Learned estimates of DFT results for possibly hypothetical materials (not calculations)

ML-r2SCAN+rVV10 predicts that the (0001) surface of Hf2InP (R3m) has a surface formation energy of 1.90 J/m².
ML-r2SCAN+rVV10 gives the (100) surface of Ge2 Nb3 S12 Ti4 (Cmmm) a surface formation energy of 0.39 J/m².
ML-r2SCAN meta-GGA gives the (110) surface of Bi1 Ce1 S3 (Pna2₁) a surface formation energy of 0.48 J/m².
ML-DFT (PBEsol) gives the (141) surface of Ba2 H4 Pd1 (Pnma) a surface formation energy of 0.57 J/m².
ML-r2SCAN meta-GGA predicts that the (010) surface of Be1 O6 Si2 Zn1 (Ibam) has a surface formation energy of 0.97 J/m².
ML-r2SCAN meta-GGA predicts that the (010) surface of Al2Ge3N4 (Pca21) has a surface formation energy of 1.20 J/m².
ML-r2SCAN+rVV10 gives the (311) surface of Mo2 Ni3 P1 (P4₃32) a surface formation energy of 2.89 J/m².
ML-r2SCAN meta-GGA predicts that the (0001) surface of GaCd2 (P6/mmm) has a surface formation energy of 0.40 J/m².